compound & space group & case & functional & remark & result \\
\hline
Zr$_4$Ti$_3$NbSi$_4$(210) surface & #62 & - & ML-DFT-r2SCAN & - & work function 4.00 eV \\
Ag (001) on top of Ti-terminated Ti$_5$Si$_3$ (0001) (Mn5Si3 type) & - & - & ML-r²SCAN+rVV10 & this method failed a lab check & work of separation 2.40 J/m² \\
Ge(TeO$_3$)$_2$ & #14 & Ge_Te + Te_Ge antisite pair, charge: 0 & ML-DFT-r2SCAN & - & energy to exchange two nearby atoms 3.69 eV \\
monolayer ZrSe2 on Ta2Se & - & - & ML-r²SCAN+rVV10 & - & unrelaxed work of separation 0.41 J/m² \\
amorphous Sn–Si–Ge–O (26 at.% Sn, 4.7 at.% Si, 2.7 at.% Ge and 66.7 at.% O) & - & - & ML-DFT-r2SCAN & a learned potential made the glass & static dielectric constant 12.7 \\
film of tetragonal TiAl$_3$ (112) on rhombohedral CdCl$_2$ (0001) & - & - & ML-r²SCAN+rVV10 with HSE06 band edges & this method failed a lab check & electron barrier 0.35 eV \\
Na$_{13}$Zn$_{11}$P$_{12}$(010) surface & #15 & - & ML-DFT-r2SCAN & - & surface energy 0.61 J/m2 \\
ZrCo glass (atomic ratio Zr:Co = 67:33) & - & - & ML-DFT-r2SCAN & a learned potential made the glass; the modulus is about 15% above a fully relaxed glass's & Young's modulus 75 GPa \\